Machine-learning estimates, not calculations

1. sapphire (Al₂O₃), Cuᵢ-F_O: ML-estimated DFT-HSE06 Eb (neutral defects, isolated defects minus complex) 3.06 eV
2. hexagonal La2O3 (space group P-3m1), Ag on La's site next to Zr on La's site: ML-DFT-HSE06 (remark: shallow levels aren't counted) (1-/3-) level relative to the valence band maximum 4.95 eV
3. cubic ZnSe, Sb_Zn-Al_Zn: estimated DFT-HSE06 (remark: shallow levels aren't counted) (1+/0) level relative to the valence band maximum 1.67 eV
4. beta-Ga₂O₃, Liᵢ-Crᵢ: ML-estimated DFT-HSE06 Eb (Crᵢ (q = 0) + Liᵢ (q = +1) → (Crᵢ-Liᵢ) (q = +1), isolated defects minus complex) 0.3 eV
5. ferroelectric orthorhombic HfO₂, Vac_Hf-W_Hf: surrogate DFT-HSE06 Eb (neutral defects, isolated defects minus complex) 4.12 eV
6. ceria (CeO₂), N_O-C_O: estimated DFT-HSE06 Eb (neutral defects, isolated defects minus complex) 2.08 eV
7. ZnS (space group F-43m), W migration by the vacancy mechanism, zinc-blende, on Zn's site, paired with a vacancy of Zn, charge 0: surrogate DFT-HSE06 migration barrier 2.09 eV
8. YF3 (space group Pnma), Zr migration by the interstitial mechanism, orthorhombic, charge 0: ML-predicted DFT-HSE06 migration barrier 0.99 eV